Estimates, from a fitted model

For each compound: ML-estimated bulk modulus [gigapascals]; ML-estimated thermal conductivity [W/(m K)]; ML-estimated energy of formation [eV/at.]; ML-estimated T_m [kelvin]
Na₂Te₀.₉₅Se₀.₀₅ | 21.2 2.95 -1.1 1291
Fe₀.₉₅Mn₀.₀₄₅Mg₀.₀₀₅C₀.₉₅Pr₀.₀₅O₃ | 119 3.78 -1.6 1232
FeBr₃O₉ | 33.0 2.47 -0.25 577
Y₂Ge | 69 3.76 -0.8 2163
CoOs₄ | 361 55 0.01 2596
Sr1.6Yb0.05Er0.015F1.4 | 37.8 4.56 -2.8 1283
BiPbSe₂F | 48.2 0.77 -1.0 970
Cu₂SiRe | 197 21.3 -0.07 1448